Estimated by a model fitted to DFT

At the surrogate HSE06 level, an As dopant on a Sr site paired with interstitial H in tetragonal strontium titanium oxide shows a pairing energy (neutral pair from neutral constituents, energy cost of separating the pair) of 1.42 eV.

According to ML-estimated HSE06, migration of the I interstitial in diamond-cubic germanium (1- charge state) has a migration barrier of 1.36 eV.